Estimates from a network trained on simulations (not simulated directly)

1. PbLa2S4 (space group Cmcm): ML-DFT-r2SCAN compression modulus 57 GPa